These calculated values have been blurred a little, so none is exact

Formula	Space group	System	Theory	Remark	Result
aluminium nitride	-	vacancy-Ge pair (V_N–Ge_Al)	approximate HSE	a lower state of Ge_Al–v_N(-3) may be missing	(2-/3-) thermodynamic transition level above the valence band edge 4.37 eV
monoclinic ZrO2	P21/c	Nb on Zr's site next to a vacancy of Zr	approximate HSE	the host may rearrange around Nb_Zr–v_Zr(+1); the host may rearrange around Nb_Zr–v_Zr(0)	(+/0) thermodynamic transition level above the valence band edge 1.33 eV
orthorhombic hafnium dioxide	Pca21, orthorhombic	substitutional Lu impurity at the Hf site (Lu_Hf)	approximate HSE	-	(0/-) thermodynamic transition level above the valence band edge -0.39 eV
cubic yttrium(III) oxide	Ia-3, cubic	H-Ge pair (H_i–Ge_Y)	approximate HSE	some electrons of Ge_Y–H_i(-4) may be the host's own	(2-/4-) thermodynamic transition level above the valence band edge 6.09 eV
hexagonal lanthanum(III) oxide	-	N-Ge pair (N_O–Ge_La)	approximate HSE	-	(2+/0) thermodynamic transition level above the valence band edge 2.31 eV